Estimates from a network trained on simulations for materials that may not exist

Mg4O(AsO4)2 (space group P21/c), interstitial O, in the growth that favours it most
functional: ML-r2SCAN with HSE06 band edges
remark: further charges may be stable
formation energy with Fermi level in mid gap: 2.89 eV

LaV₃O₉ (space group P2₁/m), H on the O site (H(O))
functional: an ML model of the study of a defect (r2SCAN, against HSE06's band edges)
remark: further charges may be stable
defect's formation energy in mid-gap, under the growth that favours it: 0.73 eV

Li2CdSnSe4 (space group Pna21), interstitial Mg
functional: an ML model of the study of a defect (r2SCAN+rVV10, against HSE06's band edges)
remark: further charges may be stable
defect's formation energy in mid-gap, under the growth that favours it: 1.30 eV

Sn(SO3)2 (space group C2/m), F on O's site, in the growth that favours it most
functional: ML-r2SCAN with HSE06 band edges
remark: further charges may be stable
formation energy with Fermi level in mid gap: 0.85 eV

BaSrCd₂O₄ (space group P3₁21), interstitial Cu (Cuᵢ)
functional: an ML model of the study of a defect (r2SCAN, against HSE06's band edges)
remark: further charges may be stable
defect's formation energy in mid-gap, under the growth that favours it: 0.97 eV

Nd2O2Te (space group I4/mmm), Mg on Nd's site
functional: an ML model of the study of a defect (r2SCAN, against HSE06's band edges)
remark: further charges may be stable
defect's formation energy in mid-gap, under the growth that favours it: 0.55 eV

Zn₄PS₂Br (space group Pccn), interstitial H (Hᵢ)
functional: an ML model of the study of a defect (r2SCAN+rVV10, against HSE06's band edges)
remark: further charges may be stable
defect's formation energy in mid-gap, under the growth that favours it: 1.43 eV

Sr₂MnZn₂P₃ (space group P6₃/mmc), Mn-on-Zn antisite defect (Mn(Zn)), in the growth that favours it most
functional: ML-r2SCAN with HSE06 band edges
remark: further charges may be stable
formation energy with Fermi level in mid gap: -0.03 eV

Bi₁₄Mo₅O₃₆ (space group C2), vanadium on the Mo site, in the growth that favours it most
functional: ML-r2SCAN with HSE06 band edges
remark: further charges may be stable
formation energy with Fermi level in mid gap: 0.34 eV

BiVO₄ (space group Pbcn), Cl on the O site (Cl(O)), in the growth that favours it most
functional: ML-r2SCAN with HSE06 band edges
remark: further charges may be stable
formation energy with Fermi level in mid gap: 0.72 eV

Mg2SnO4 (space group P4122), O vacancy, in the growth that favours it most
functional: ML-r2SCAN with HSE06 band edges
remark: further charges may be stable
formation energy with Fermi level in mid gap: 1.43 eV

Sb₂Te₂S (space group R3̄m), N on the Sb site (N(Sb)), in the growth that favours it most
functional: ML-r2SCAN+rVV10 with HSE06 band edges
remark: further charges may be stable
formation energy with Fermi level in mid gap: 2.73 eV

MgP2 (space group Pna21), Si on P's site
functional: an ML model of the study of a defect (r2SCAN, against HSE06's band edges)
remark: further charges may be stable
defect's formation energy in mid-gap, under the growth that favours it: 1.94 eV

Sr₄Bi₂Te (space group I4̄2d), vacancy on the Te sublattice (V(Te))
functional: an ML model of the study of a defect (r2SCAN+rVV10, against HSE06's band edges)
remark: further charges may be stable
defect's formation energy in mid-gap, under the growth that favours it: 0.54 eV

ferroelectric orthorhombic ZrO₂, interstitial N (Nᵢ)
functional: an ML model of the study of a defect (r2SCAN, against HSE06's band edges)
remark: further charges may be stable
defect's formation energy in mid-gap, under the growth that favours it: 5.50 eV

ZnSnSbAs (space group Cc), Pr on the Zn site (Pr(Zn)), in the growth that favours it most
functional: ML-r2SCAN+rVV10 with HSE06 band edges
remark: further charges may be stable
formation energy with Fermi level in mid gap: 2.42 eV

C2H9N4NaO3S (space group P-1), Ga on C's site, in the growth that favours it most
functional: ML-r2SCAN with HSE06 band edges
remark: further charges may be stable
formation energy with Fermi level in mid gap: 2.22 eV

Al2AsP (space group P-4m2), C on As's site, in the growth that favours it most
functional: ML-r2SCAN with HSE06 band edges
remark: further charges may be stable
formation energy with Fermi level in mid gap: 1.21 eV

CeHf₃O₈ (space group P1̄), vacancy on the O sublattice (V(O)), in the growth that favours it most
functional: ML-r2SCAN with HSE06 band edges
remark: further charges may be stable
formation energy with Fermi level in mid gap: -0.60 eV

Ba₂SrO₃ (space group Immm), N on the O site (N(O)), in the growth that favours it most
functional: ML-r2SCAN with HSE06 band edges
remark: further charges may be stable
formation energy with Fermi level in mid gap: 1.17 eV

HgZn₃S₄ (space group Pmn2₁), Li on the Zn site (Li(Zn))
functional: an ML model of the study of a defect (r2SCAN, against HSE06's band edges)
remark: further charges may be stable
defect's formation energy in mid-gap, under the growth that favours it: 0.04 eV

Al₂GeS (space group P1̄), S-on-Ge antisite defect (S(Ge)), in the growth that favours it most
functional: ML-r2SCAN+rVV10 with HSE06 band edges
remark: further charges may be stable
formation energy with Fermi level in mid gap: 0.97 eV

GaSe (space group P6₃/mmc), F on the Se site (F(Se)), in the growth that favours it most
functional: ML-r2SCAN+rVV10 with HSE06 band edges
remark: further charges may be stable
formation energy with Fermi level in mid gap: 1.66 eV

In₂O₃ (space group Ia3̄), interstitial S (Sᵢ)
functional: an ML model of the study of a defect (r2SCAN, against HSE06's band edges)
remark: further charges may be stable
defect's formation energy in mid-gap, under the growth that favours it: 1.58 eV